Surrogate-model predictions

formula  case  method  migration barrier [eV]
tetragonal zirconium(IV) oxide  Zr-vacancy-assisted migration of Zr-site Cd, 6- charge state  surrogate DFT-r2SCAN  2.59